Estimated by a model fitted to DFT

Fd-3m TiW(110) [bcc (110)] on C2 Ni5Ge3(110)
functional: ML-r²SCAN+rVV10
work of separation: 4.08 J/m²

SrMg₂Sb₂(10-11) with a MoSi₂(001) overlayer
functional: ML-r²SCAN+rVV10
remark: this method failed a lab check: work of separation
work of separation: 0.98 J/m²

KZnF₃(110) with a Ba₂Nb₅O₉(001) overlayer
functional: ML-r²SCAN+rVV10
remark: this method failed a lab check: work of separation
work of separation: 1.03 J/m²

SrSb₂O₆(10-12) with an In(110) overlayer
functional: ML-r²SCAN+rVV10
remark: this method failed a lab check: work of separation
work of separation: 1.28 J/m²

MgGeAs₂(100) with an YbHg(100) overlayer
functional: ML-r²SCAN+rVV10
remark: this method failed a lab check: work of separation
work of separation: 2.51 J/m²

NbSi₂(0001) with a hexagonal La(0001) overlayer
functional: ML-r²SCAN+rVV10
work of separation: 2.93 J/m²

MgI₂(0001) with a PrMg(111) overlayer
functional: ML-r²SCAN+rVV10
remark: this method failed a lab check: work of separation
work of separation: 0.39 J/m²

Ba₃MgNb₂O₉(0001) with a NbTe₂(20-1) overlayer
functional: ML-r²SCAN+rVV10
remark: this method failed a lab check: work of separation
work of separation: 0.55 J/m²

P63mc CdS(10-10) on C2/m CuNbO3(110)
functional: ML-r²SCAN+rVV10
work of separation: 0.67 J/m²

Sb₂S₃(100) with a hexagonal BN(0001) overlayer
functional: ML-r²SCAN+rVV10
work of separation: 0.21 J/m²

Pm-3m LaAlO3(110) on Pna21 ZnSiN2(010)
functional: ML-r²SCAN+rVV10
work of separation: 2.05 J/m²

Ir(001) in contact with rutile-structured GeO₂(101)
functional: ML-r²SCAN+rVV10
remark: this method failed a lab check: a work of adhesion's change between two substrates
work of separation: 2.07 J/m²

Pm-3m Ni3Ge(100) on Cmc21 BaZnF4(010)
functional: ML-r²SCAN+rVV10
remark: this method failed a lab check: work of separation
work of separation: 0.62 J/m²

Pm-3m FeRh(100) on P42/mnm SnO2(101)
functional: ML-r²SCAN+rVV10
remark: this method failed a lab check: work of separation
work of separation: 3.52 J/m²

MgGeO₃(110) with a Ta₂Ni(110) overlayer
functional: ML-r²SCAN+rVV10
remark: this method failed a lab check: work of separation
work of separation: 2.41 J/m²

t-ZrO₂(001) with a TaN(11-20) [P-6m2] overlayer
functional: ML-r²SCAN+rVV10
remark: this method failed a lab check: work of separation
work of separation: 2.16 J/m²